Estimates, from a fitted model

For each compound: ML-estimated band gap [eV]; ML-estimated heat of formation [eV/at.]; ML-estimated mean atomic volume [Å³ per atom]; ML-estimated elastic modulus [gigapascals]
BN0.5As0.5: 1.85 -0.36 10.37 340
Hg3Li2Se4: 1.22 -0.61 23.8 42.2
NaNbS2O9: 3.49 -1.97 13.46 55
ordered Al0.125In0.875Sb: 0.44 -0.17 33.4 57
NaSm(TeO3)2: 3.71 -2.02 15.79 63
LaBi0.6Au0.4SSeO: 0.94 -1.82 22.0 73
Zr1.86Ag0.2Au0.8S4: 1.42 -1.40 21.7 59
K3SbAs2O9: 4.16 -1.85 15.55 57
LiTa0.26Nb0.74O3: 3.89 -2.83 10.58 171
Ni3Ta2O8 [Cmce]: 3.27 -2.23 10.69 213
Nb0.61Ti0.39S3: 0.88 -1.07 19.52 62
AlAsH7C2NO5: 4.86 -1.05 9.70 33.4
YFe2ClO4: 1.73 -2.34 13.72 115
Ba2Sb2S3O2: 2.40 -1.72 24.5 49.1
K2B2Pd: 1.67 -0.06 22.9 43.8
Zn3Eu2S2 [R-3m]: 1.52 -1.31 22.1 83
KSe2NO7: 3.86 -0.84 15.10 30.4
HgIn0.06Ga1.94S4: 2.87 -0.72 22.4 59
KTa3Sr2O10: 3.79 -3.16 14.24 167
Mg2Sn0.08Si0.92: 0.73 -0.22 21.8 104
Lu0.08Y1.92O3: 5.67 -3.95 14.91 177
V0.428Nb0.642S2: 0.46 -1.16 18.43 82
Pb0.97Fe0.03Cl2 [Pnma]: 3.81 -1.23 26.4 26.7
Ba0.95Sr0.05AgP: 1.08 -0.82 25.8 86